Estimates, from a fitted model

For each compound: ML-estimated electrical resistivity ρ [microhm-centimetres]; ML-estimated highest Γ-point phonon frequency [THz]; ML-estimated thermal conductivity [W/(m K)]; ML-estimated shear modulus μ [GPa]; ML-estimated melting point [K]
HfZrTiNbFeC5 | 130 21.8 12.3 162 2600
HoAl2Fe2C | 161 18.1 4.00 81 1600
AlRu3 | 51 9.07 20.2 88 2100
HfC0.9283Al0.0387 | 40.6 17.3 30.4 181 3800
RbLi2Ni2 | 40.8 13.1 20.4 9.0 660
CeC | 110 19.6 10.6 40.4 2100
Co17S18 | 78 9.98 14.6 61 1400
CePtIn3.87Zn0.13 | 40.3 5.58 19.6 35.3 1300
Na2Re3O9 | 48.0 23.7 20.6 84 1500
Hf0.92Gd0.08 | 61 4.62 14.5 51 2200
Ni2C | 36.2 22.2 26.5 72 1400
Mn4P | 220 12.6 5.5 71 1400
NaAl0.99SiGa0.01 | 1905 11.9 4.18 22.8 1000
BaMn2Al9 | 121 11.7 6.6 49.7 1400
ZrFe2N2Re | 193 17.7 7.2 113 1800
Hf5Sb2.1As0.9 | 274 7.36 4.14 60 2200
MgCu2Pb | 14.1 6.97 54 28.9 950
ScCeC2 | 101 26.3 8.1 54 2100
Pr2Co2SiRu | 140 10.6 4.63 30.9 1400
MgGe3 | 49.0 7.76 16.7 34.5 740
Pd0.95Ni0.05RhO2 | 12.3 20.9 77 61 1600
DyGeRh2B2 (I4/mmm) | 67 21.8 16.4 72 1800
SrEu2Co4Cu2As6 | 105 7.87 8.8 41.4 1400
CrRuTe | 315 7.77 3.74 40.4 1500
K0.04Rb0.96 | 16.1 3.89 44.1 0.79 310
NiPtO2 | 9.3 20.4 74 74 1800
LaB4Re (Pbam) | 100 26.8 13.8 154 2500
GdRh3O | 85 11.8 11.0 69 1800
YbRh3 | 24.7 6.68 33.4 68 1800
NbGeRh | 195 8.83 6.4 96 1900
Sr2Si3C2 (Cmmm) | 71 27.4 7.7 48.5 1500
Ce12LuFe4Sb10 | 333 6.23 1.21 30.8 1700